Machine-learning estimates, not calculations

[ML-r2SCAN+rVV10] Mo2N(001) (anti-anatase structure) with a Ca(001) overlayer (remark: this method has passed no lab check, and failed one on pairs that react): reversible work per unit area to separate the interface into two free surfaces = 1.8 J m-2
[ML-r2SCAN+rVV10] Pnma Pd3B(001) on P21/c MoO2(10-1): work per unit area to separate the interface into two free surfaces = 1.3 J m-2
[ML-r2SCAN+rVV10] I4/mmm Ca4As2O(101) on P-3m1 CaCd2As2(10-11): work per unit area to separate the interface into two free surfaces = 1.4 J m-2
[ML-r2SCAN+rVV10] Pm-3m TiRu(110)/C2/m NbSb2(20-1) stack: work per unit area to separate the interface into two free surfaces = 3.1 J m-2
[ML-r2SCAN+rVV10] C2/c LaNbO4(010)/P6_3/mmc MoSe2(0001) stack: work per unit area to separate the interface into two free surfaces = 0.3 J m-2
[ML-r2SCAN+rVV10] P-3m1 PtSe2(0001)/P-6m2 TaN(11-20) stack: work per unit area to separate the interface into two free surfaces = 1.6 J m-2
[ML-r2SCAN+rVV10] P3_121 IrGe4(10-11)/Pm-3n Cr3Si(100) stack: work per unit area to separate the interface into two free surfaces = 3.4 J m-2
[ML-r2SCAN+rVV10] Pm-3m ScPt(111) on Pa-3 PdSb2(111): work per unit area to separate the interface into two free surfaces = 2.9 J m-2
[ML-r2SCAN+rVV10] I4/mmm Pt2Si(101)/P4_2/mnm MnF2(100) stack (remark: this method failed a lab check: work of separation): work per unit area to separate the interface into two free surfaces = 0.4 J m-2
[ML-r2SCAN+rVV10] P-6m2 WC(11-20) on P63/mcm Sc5Ge3(10-10): work per unit area to separate the interface into two free surfaces = 3.7 J m-2
[ML-r2SCAN+rVV10] V-terminated VB2(0001) (aluminium diboride structure) with a Ni(111) overlayer (remark: this method has passed no lab check, and failed one on pairs that react): reversible work per unit area to separate the interface into two free surfaces = 5.5 J m-2
[ML-r2SCAN+rVV10] P6_3/mmc Zn(0001)/Pnma Ru4Si3(001) stack: work per unit area to separate the interface into two free surfaces = 2.8 J m-2
[ML-r2SCAN+rVV10] Pm-3m PrHg(110)/Fm-3m BaTe(100) stack (remark: this method failed a lab check: work of separation): work per unit area to separate the interface into two free surfaces = 0.7 J m-2
[ML-r2SCAN+rVV10] P4/mmm MnPt(001)/Fdd2 Sr3P4(100) stack (remark: this method failed a lab check: work of separation): work per unit area to separate the interface into two free surfaces = 2.3 J m-2
[ML-r2SCAN+rVV10] R-3m Bi(01-15)/Im-3m W(110) stack: work per unit area to separate the interface into two free surfaces = 2.4 J m-2
[ML-r2SCAN+rVV10] P4/nmm BaHI(001)/Fm-3m NaF(100) stack: work per unit area to separate the interface into two free surfaces = 0.2 J m-2
[ML-r2SCAN+rVV10] Cmcm NiB(111)/Pm-3m LuMg(110) stack: work per unit area to separate the interface into two free surfaces = 3.5 J m-2
[ML-r2SCAN+rVV10] LiAlO2(100) (γ-LiAlO2 structure) with an Ag(001) overlayer (remark: this method failed a lab check: a work of adhesion's change between two substrates): reversible work per unit area to separate the interface into two free surfaces = 0.5 J m-2
[ML-r2SCAN+rVV10] Pm-3m HoHg(111)/Fm-3m CaF2(111) stack (remark: this method failed a lab check: work of separation): work per unit area to separate the interface into two free surfaces = 0.8 J m-2
[ML-r2SCAN+rVV10] Pm-3m RuAl(111) on Cmcm HfSi2(001): work per unit area to separate the interface into two free surfaces = 4.9 J m-2
[ML-r2SCAN+rVV10] Fm-3m ZrO2(111)/P6_3/mmc BN(0001) stack: work per unit area to separate the interface into two free surfaces = 0.4 J m-2
[ML-r2SCAN+rVV10] Fd-3m Si(110)/P-43m Cu3NbSe4(110) stack: work per unit area to separate the interface into two free surfaces = 1.1 J m-2
[ML-r2SCAN+rVV10] R-3m CaCN2(01-12)/P2_1/c Sr2B2O5(101) stack: work per unit area to separate the interface into two free surfaces = 0.7 J m-2
[ML-r2SCAN+rVV10] I4_1/amd Sn(100)/Fd-3m LiZn(110) stack: work per unit area to separate the interface into two free surfaces = 1.4 J m-2